Please note that all values here are machine-learned estimates of the indicated method's results, not actual calculations or measurements. Some random noise has been added.

Question: For the Sb-on-Si substitution paired with Hf at an interstitial site at nearest-neighbour distance in orthorhombic Si2N2O (remark: all defects neutral), what is the pairwise binding energy in ML-estimated HSE06? Answer: 3.87 eV.
According to ML-estimated HSE06, the complex binding energy (sum of the two neutral formation energies minus that of the neutral pair) for Zn substituting for Cd as a nearest neighbour of Pt at an interstitial site in CdTe (F-43m) equals 0.7 eV.
ML-estimated HSE06 | Sc2O3 (Ia-3) with one Mo atom in an interstitial position sitting right next to Sc at an interstitial site | neutral-state binding energy | 0.09 eV
For the nearest-neighbour pair of P substituting for O and an extra Mn atom between lattice sites in SnO2 (P42/mnm), the pair binding energy (neutral charge states, negative if unbound) expected from ML-estimated HSE06 is 2.7 eV.
For reference, the ML-estimated HSE06 pair binding energy (neutral charge states, negative if unbound) for Y occupying one Cu site directly beside a single C atom replacing O in cuprite Cu2O is about 1.00 eV.
